Machine-learning estimates, not calculations

{"formula": "2H-MoS2", "case": "complex formed by interstitial F and a Ti-for-Mo substitution (F_i–Ti_Mo)", "xc": "ML-estimated HSE", "remark": "shallow levels aren't counted", "(-/2-) charge transition level above the VBM [eV]": 0.69}
{"formula": "C", "sg": "Fd-3m", "case": "Ni on C's site next to Si on C's site", "xc": "ML-HSE", "remark": "shallow levels aren't counted", "(+/0) charge transition level above the VBM [eV]": 1.12}
{"formula": "4H-SiC", "case": "complex formed by interstitial Na and a F-for-C substitution (Na_i–F_C)", "xc": "ML-HSE", "remark": "shallow levels aren't counted", "(2+/+) charge transition level above the VBM [eV]": 2.04}
{"formula": "rutile SnO2", "sg": "P42/mnm", "case": "B on Sn's site next to a vacancy of O", "xc": "ML-predicted HSE", "remark": "shallow levels aren't counted", "(2+/+) charge transition level above the VBM [eV]": 0.29}
{"formula": "wurtzite GaN", "case": "complex formed by an Y-for-Ga substitution and a Mo-for-Ga substitution (YGa–MoGa)", "xc": "estimated HSE", "remark": "shallow levels aren't counted", "(3+/2+) charge transition level above the VBM [eV]": 0.81}
{"formula": "cubic Y2O3", "sg": "Ia-3", "case": "In on Y's site next to N on O's site", "xc": "estimated HSE", "remark": "shallow levels aren't counted", "(4+/3+) charge transition level above the VBM [eV]": 1.13}
{"formula": "monoclinic HfO2", "sg": "#14", "case": "complex formed by a N-for-O substitution and a K-for-Hf substitution (NO–KHf)", "xc": "estimated HSE", "remark": "shallow levels aren't counted", "(2-/4-) charge transition level above the VBM [eV]": 3.1}
{"formula": "bixbyite In2O3", "case": "complex formed by interstitial Cl and a Na-for-In substitution (Cl_i–Na_In)", "xc": "ML-predicted HSE", "remark": "shallow levels aren't counted", "(+/0) charge transition level above the VBM [eV]": 0.64}
{"formula": "HfZrO4", "sg": "Pc", "case": "Mg on Hf's site next to Re on Hf's site, an ordered alloy", "xc": "ML-estimated HSE", "remark": "shallow levels aren't counted", "(0/-) charge transition level above the VBM [eV]": 3.04}
{"formula": "alpha-quartz SiO2", "sg": "P3221", "case": "As on O's site next to a vacancy of Si", "xc": "ML-predicted HSE", "remark": "shallow levels aren't counted", "(+/0) charge transition level above the VBM [eV]": 3.3}
{"formula": "cubic Sc2O3", "case": "complex formed by an O vacancy defect and a Sr-for-Sc substitution (VO–SrSc)", "xc": "surrogate HSE", "remark": "shallow levels aren't counted", "(0/-) charge transition level above the VBM [eV]": 4.68}
{"formula": "zinc-blende GaSb", "sg": "#216", "case": "complex formed by interstitial Li and a Cl-for-Sb substitution (Li_i–Cl_Sb)", "xc": "surrogate HSE", "remark": "shallow levels aren't counted", "(3+/+) charge transition level above the VBM [eV]": 0.08}
{"formula": "theta-Al2O3", "sg": "C2/m", "case": "P on Al's site next to Re on Al's site", "xc": "ML-estimated HSE", "remark": "shallow levels aren't counted", "(+/0) charge transition level above the VBM [eV]": 4.17}
{"formula": "wurtzite ZnO", "sg": "P63mc", "case": "Cu on Zn's site next to interstitial Ni", "xc": "ML-predicted HSE", "remark": "shallow levels aren't counted", "(2+/+) charge transition level above the VBM [eV]": 0.82}
{"formula": "α-quartz GeO2", "sg": "#152", "case": "complex formed by a Na-for-Ge substitution and a C-for-Ge substitution (NaGe–CGe)", "xc": "surrogate HSE", "remark": "shallow levels aren't counted", "(0/-) charge transition level above the VBM [eV]": 1.81}
{"formula": "ZB GaAs", "case": "complex formed by interstitial vanadium and a Cu-for-Ga substitution", "xc": "ML-HSE", "remark": "shallow levels aren't counted", "(0/-) charge transition level above the VBM [eV]": 0.91}